formula & symmetry & method & remark & result \\
\hline
Ag2S4SiZn & Pc & ML-r²SCAN+rVV10 & - & shear modulus of elasticity 19.0 GPa \\
CoNaS2 & P6_3/mmc & ML-DFT (r2SCAN) & - & compression modulus 77 GPa \\
strontium zirconate–Y0.5La0.5ScO3 heterointerface, strained to SrZr0.5Hf0.5O3 (001) & - & an ML model of a dielectric-dependent hybrid + spin-orbit coupling & this method failed a lab check & barrier height for holes going from SrZrO3 to La0.5Y0.5ScO3 -0.57 eV \\
AlAsBiO6 & P-31c & ML-hybrid DFT (HSE06) & - & estimated electronic band gap 0.00 eV \\